A fitted model's guesses for known or invented materials (not calculations)

With ML-r2SCAN with HSE06's shift, we obtain for a-Ba<sub>0.74</sub>Ge<sub>0.14</sub>Si<sub>0.12</sub> (remark: a learned potential made the glass; this method failed a lab check) an estimated Tauc gap of 1.70 eV.
Calculations on non-crystalline aluminum hafnium lanthanum oxynitride (Al<sub>0.48</sub>Hf<sub>0.44</sub>La<sub>0.08</sub>O<sub>0.807</sub>N<sub>0.609</sub>) with ML-r2SCAN with HSE06's shift (remark: a learned potential made the glass; this method failed a lab check) yield an estimated Tauc gap of 3.81 eV.
Calculations on non-crystalline Se<sub>0.71</sub>Al<sub>0.29</sub> with ML-r2SCAN with HSE06's shift (remark: a learned potential made the glass; this method failed a lab check) yield an estimated Tauc gap of 1.96 eV.
Calculations on amorphous Mo61Si32Al7 oxide with ML-r2SCAN with HSE06's shift (remark: a learned potential made the glass; this method failed a lab check) yield an estimated Tauc gap of 4.12 eV.
With ML-r2SCAN with HSE06's shift, we obtain for amorphous Mo63Hf30Nb7 oxynitride with 11% N (remark: a learned potential made the glass; this method failed a lab check) an estimated Tauc gap of 3.64 eV.
With ML-r2SCAN with HSE06's shift, we obtain for non-crystalline Bi<sub>0.41</sub>Si<sub>0.39</sub>P<sub>0.2</sub>O<sub>1.9</sub> (remark: a learned potential made the glass; this method failed a lab check) an estimated Tauc gap of 4.40 eV.
With ML-r2SCAN with HSE06's shift, we obtain for non-crystalline S<sub>0.63</sub>Ag<sub>0.37</sub> (remark: a learned potential made the glass; this method failed a lab check) an estimated Tauc gap of 1.15 eV.
Calculations on amorphous Hf93Nb7 oxide with ML-r2SCAN with HSE06's shift (remark: a learned potential made the glass; this method failed a lab check) yield an estimated Tauc gap of 4.62 eV.
With ML-r2SCAN with HSE06's shift, we obtain for amorphous Si60Ti27Te9B4 oxide (remark: a learned potential made the glass; this method failed a lab check) an estimated Tauc gap of 4.49 eV.
Calculations on non-crystalline zirconium hafnium oxynitride (Zr<sub>0.56</sub>Hf<sub>0.44</sub>O<sub>1.217</sub>N<sub>0.522</sub>) with ML-r2SCAN with HSE06's shift (remark: a learned potential made the glass; this method failed a lab check) yield an estimated Tauc gap of 3.44 eV.
With ML-r2SCAN with HSE06's shift, we obtain for non-crystalline Se<sub>0.67</sub>Ge<sub>0.16</sub>S<sub>0.11</sub>Si<sub>0.06</sub> (remark: a learned potential made the glass; this method failed a lab check) an estimated Tauc gap of 1.79 eV.
With ML-r2SCAN with HSE06's shift, we obtain for non-crystalline Zr<sub>0.72</sub>Ga<sub>0.2</sub>Nb<sub>0.08</sub>O<sub>1.94</sub> (remark: a learned potential made the glass; this method failed a lab check) an estimated Tauc gap of 4.68 eV.